Surrogate-model predictions

- Im-3m W(110) on R-3m NaInSe2(10-14): ML-predicted r2SCAN+rVV10 (remark: this method failed a lab check: work of separation) work of separation 1.88 J/m²
- LiTl (110)/Nb2Se (001) interface: ML-predicted r2SCAN+rVV10 work of separation 1.02 J/m²
- gold (100)/cadmium tin arsenide (110) interface: ML-predicted r2SCAN+rVV10 (remark: this method failed a lab check: work of separation) work of separation 1.53 J/m²
- vanadium aluminum carbide (0001)/rubidium oxide (111) interface: ML-predicted r2SCAN+rVV10 (remark: this method failed a lab check: work of separation) work of separation 0.76 J/m²
- Im-3m V(100) on P3121 Te(10-10): ML-predicted r2SCAN+rVV10 (remark: this method failed a lab check: work of separation) work of separation 3.06 J/m²
- Im-3m K(111) on Fd-3m LaRu2(100): ML-predicted r2SCAN+rVV10 work of separation 1.01 J/m²
- ruthenium aluminide (110)/ruthenium dioxide (100): ML-predicted r2SCAN+rVV10 (remark: this method has passed no lab check, and failed one on pairs that react) work of separation 3.07 J/m²
- Ge4As2Te7 (0001)/gallium germanium telluride (0001) interface: ML-predicted r2SCAN+rVV10 work of separation 0.29 J/m²
- platinum monogermanide (011)/Nb5N6 (10-10) interface: ML-predicted r2SCAN+rVV10 work of separation 2.58 J/m²
- Fm-3m Pb(111) on P6/mmm TaB2(10-11): ML-predicted r2SCAN+rVV10 work of separation 1.4 J/m²
- Ru2Si (100)/RbLaSe2 (11-20) interface: ML-predicted r2SCAN+rVV10 (remark: this method failed a lab check: work of separation) work of separation 1.63 J/m²
- BaAu2O4 (100)/thorium silicate (110) interface: ML-predicted r2SCAN+rVV10 work of separation 1.91 J/m²